Surrogate-model predictions

ML-estimated HSE06 gives Mo_int in charge state 0 in GaSb (zinc-blende) an activation energy for migration of 0.94 eV.

surrogate r2SCAN gives diffusing Cl interstitials, q = +1 in MgO (Fm-3m) (rock-salt) a hopping barrier for long-range diffusion of 1.38 eV.

ML-HSE06 predicts that interstitial Sb in charge state +1 in AlN (wurtzite) has a rate-limiting migration barrier of 1.63 eV.

ML-estimated r2SCAN predicts that W hopping via vacancies in SiC (F-43m) (3C, on C's site, paired with a vacancy of C, charge -2) has a hopping barrier for long-range diffusion of 4.72 eV.

estimated r2SCAN predicts that I_O bound to a nearest-neighbour O vacancy [+1] in ZrSiO4 (I41/amd) (zircon-type) has a rate-limiting migration barrier of 3.89 eV.

surrogate r2SCAN predicts that vacancy-assisted La on Ga sites (with V_Ga) with charge -3 in GaP (zinc-blende) has a kinetic barrier to long-range diffusion of 2.5 eV.

estimated r2SCAN predicts that Ag substituting Si and migrating via a Si vacancy in NiSi2 (fluorite-type) has a kinetic barrier to long-range diffusion of 1.78 eV.

ML-estimated HSE06 gives N atom at an interstitial site in charge state -3 in HfO2 (Pca21) (polar orthorhombic) a rate-limiting migration barrier of 1.33 eV.

ML-estimated r2SCAN gives nickel migration by the interstitial mechanism in ZnS (F-43m) (zinc-blende, charge +2) a diffusion barrier of 0.73 eV.

ML-r2SCAN predicts that interstitial Ta with charge +2 in YOF (R-3m) (rhombohedral) has a migration energy of 1.77 eV.

ML-predicted r2SCAN predicts that interstitial Sb in charge state +1 in BAs (F-43m) (zinc-blende) has a migration barrier of 1.59 eV.

ML-estimated r2SCAN predicts that diffusing Sb interstitials, q = +1 in wurtzite BeO has a migration enthalpy of 1.41 eV.

surrogate HSE06 predicts that the -1 state of interstitial As atoms in ZnO (wurtzite) has a kinetic barrier to long-range diffusion of 1.12 eV.

surrogate r2SCAN predicts that the +3 state of mobile interstitial As in C (diamond-cubic) has a kinetic barrier to long-range diffusion of 3.68 eV.

ML-estimated r2SCAN gives Zn interstitial in charge state +2 in Si3N4 (P63/m) (β-phase) a kinetic barrier to long-range diffusion of 0.04 eV.

ML-r2SCAN gives Au migration by the interstitial mechanism in BN (P63/mmc) (hexagonal, charge 0) a kinetic barrier to long-range diffusion of 0.25 eV.